Crystal; Symmetry; Case; Theory; Remark; Result
Dy2(TeO4)3; Pbcn; -; ML-DFT-HSE06; -; static dielectric constant 8.3
orthorhombic CaZnSe2; Pna21; substitutional Li on the Ca site, growth conditions giving the lowest defect formation energy; ML-r2SCAN+rVV10 with HSE06 band edges; further charges may be stable; formation energy with Fermi level in mid gap -0.11 eV